These calculated values have been blurred a little, so none is exact.

Density functional theory with approximate HSE puts the transition level ε(0/-1) measured from the VBM for a Sn_{C}-O_{C} pair in cubic diamond (C) at about 3.41 eV.
Estimated valence band lineup (SrH2 measured from Si3N4) for the orthorhombic strontium hydride (001)/hexagonal silicon nitride (0001) heterojunction (approximate r2SCAN+rVV10 with HSE06 band edges): -0.43 eV.
When the cubic Nb3Al2C(110)/monoclinic zirconium trisulfide (001) interface (remark: this method failed a lab check: work of separation) is treated with approximate r2SCAN+rVV10, the interfacial work of separation is 2.01 J/m².
The binding energy E_b for Al_{Si}′ + V_{N}′ ⇌ (Al_{Si}-V_{N})′′ (energy released on pairing) for a V_{N}-Al_{Si} pair in sinoite (Si2N2O) (remark: Al_Si–v_N can rearrange into a lower defect; v_N can rearrange into a lower defect), according to approximate r²SCAN, is about -0.66 eV.
If approximate r²SCAN is used for a Mg_{In}-Al_{In} pair in bixbyite In2O3 (remark: the host may rearrange around Al_In–Mg_In(+1)), the resulting binding energy E_b for Al_{In}^• + Mg_{In}^× ⇌ (Al_{In}-Mg_{In})^• (energy released on pairing) is 0.27 eV.
Evaluating the valence band lineup (HfSSe measured from Mo0.5W0.5S2) for Mo0.5W0.5S2/HfSSe bilayer (remark: this method failed a lab check: barrier for holes) with approximate r2SCAN+rVV10 with HSE06 band edges gives about -0.4 eV.
For a system consisting of platinum diselenide monolayer in contact with indium(101), the approximate r2SCAN+rVV10 unrelaxed W_sep is 0.48 J/m².
For the highest TS energy among impurity hops for diffusion of C-site O via C vacancies in 4H-SiC (neutral charge state), the approximate r²SCAN value is about 2.27 eV.
In approximate r²SCAN, the Gibbs free energy of grain boundary segregation associated with Ta dissolved in Co at 700 K is about -0.46 eV.
In the approximate HSE description of a H_{i}-H_{i} pair in InGaZnO4 (P2/m, an ordered alloy), the binding energy E_b for neutral pair from neutral constituents (energy released on pairing) is -0.1 eV.
For a system consisting of a Ga_{i}-Al_{Ga} pair in monoclinic Ga2O3, the approximate r²SCAN binding energy E_b for Al_{Ga}^× + Ga_{i}^• ⇌ (Al_{Ga}-Ga_{i})^• (energy released on pairing) is about 0.2 eV.
The short answer is that the approximate r2SCAN with HSE06 band edges barrier height Φ_Bn for the holmium/zinc sulfide (001) contact (remark: this method failed a lab check: a barrier's change between two contacts on one III–V crystal; this method failed a lab check: a barrier's change between two nitrides or other such compounds on Si or Ge; 4f levels left out) is about 1.0 eV.
For Cd in place of Ga or In at the interface of In0.25Ga0.75N on GaN(0001) (2.85×10¹⁴ per cm²) (remark: a nearly equal site gives another shift), the energy for Ga-site substitution in the second In0.25Ga0.75N atomic layer with respect to the main interfacial site at the approximate r²SCAN level of theory is about 0.16 eV.
